Estimates, from a fitted model

Table. ML-estimated photoelectric work function [electron-volts].
GaSbTeS2 = 5.3
ZnP0.02Se0.98 = 5.1
PtC = 5.4
K3NbAs3P7Se19 = 4.9
Nb3Se = 3.9
Sb3Te4 = 4.9
trigonal Mn2Pd (P-3m1) = 4.2
Y2Fe0.08Cu0.92O4 = 4.9
H9C6SeN21 = 5.3
NiEr6Te2 = 3.3
FeCsAs = 2.0
Nd0.31Ca0.69B6 = 2.7
Mn6B2Pd3O12 = 4.9
CuBiAs2Se6 = 5.3
tetragonal CuMnSeF (P4/nmm) = 5.0
AgBaSF = 4.6
Tm2N = 2.9
Ti0.97Zr0.03C0.9 = 4.3
YAgS6P2 = 5.4